Predictions of a model fitted to DFT for materials that may not exist (not first-principles results):

Task: estimate the ML-r²SCAN result for the (011̄5) surface plane of Tc₂V₂C [No. 166].
Answer: vacuum work function 4.63 eV

Task: estimate the ML-r²SCAN result for the (10-10) surface of MnP3 [P63/mmc].
Answer: vacuum work function 5.00 eV

Q: What does ML-r2SCAN+rVV10 give for the (0001) surface of SiW3S6 [P63/mcm]?
A: The vacuum work function is 5.05 eV.

Task: estimate the ML-r²SCAN result for the (100) surface plane of Ga₂AuTi₂ [No. 127].
Answer: vacuum work function 4.16 eV